Estimated by a model fitted to DFT

ML-predicted HSE06 predicts that the V_Si defect adjacent to Li occupying one Si site in diamond cubic Si [Fd-3m] has a binding energy (attraction positive) for Li_Si(-1) + v_Si(0) → Li_Si–v_Si(-1) of 2.38 eV. surrogate HSE06 gives a nearest-neighbor pair of substitutional Si on the Ga sublattice and I in place of one As atom in zinc-blende GaAs a E_B (neutral) of 0.22 eV. surrogate HSE06 predicts that the Se_O substitutional defect paired with substitutional O on the Al site at nearest-neighbour distance in α-Al2O3 has a binding energy associated with O_Al(+1) + Se_O(0) → O_Al–Se_O(+1) of 2.44 eV. ML-HSE06 predicts that a vacancy on the Zn site paired with a C atom at an interstitial site in zincite (ZnO) has a complex binding energy for total charge 0 of 4.37 eV. ML-HSE06 gives Ca on the B sublattice and substitutional Sc on the B site on neighbouring sites in BN [F-43m] a binding energy (positive if they attract) (Ca_B(-1) + Sc_B(0) → Ca_B–Sc_B(-1)) of 0.07 eV. estimated HSE06 gives Ta on Y's site next to interstitial Ni in bixbyite Y2O3 a binding energy (positive if they attract) (Fermi level at the conduction band's bottom) of 0.74 eV. ML-predicted HSE06 gives a nearest-neighbor pair of a vacant Hf site and an I atom occupying an O site in Hf0.5Zr0.5O2 in hafnia's polar orthorhombic form, with Hf and Zr in alternate (001) planes an energy gain upon I_O(+5) + v_Hf(0) → I_O–v_Hf(+5) of 6.31 eV. surrogate HSE06 predicts that a complex of a B atom occupying a Ti site and substitutional Si on the O sublattice in antiferrodistortive SrTiO3 has a binding energy (positive if they attract) (B_Ti(0) + Si_O(+6) → B_Ti–Si_O(+6)) of 2.21 eV. estimated HSE06 predicts that a nearest-neighbor pair of O substituting for Ge and a C atom occupying a Ge site in germanium has a reaction energy gain for C_Ge(0) + O_Ge(-1) → C_Ge–O_Ge(-1) of 0.86 eV. ML-estimated HSE06 gives the first-neighbour pair formed by F at a site normally held by O and the Li interstitial in sinoite (Si2N2O) a complex binding energy with E_F at mid-gap of 0.44 eV. ML-estimated HSE06 gives the nearest-neighbour pair of substitutional Pt on the C site and Cl at a site normally held by C in 4H-SiC a fixed-charge binding energy (q = 0) of 1.62 eV. surrogate HSE06 predicts that Re in place of one W atom next to interstitial Cr in 2H-WS2 [P63/mmc] has a binding energy (positive if they attract) (Re_W(0) + Cr_i(0) → Re_W–Cr_i(0)) of 0.68 eV.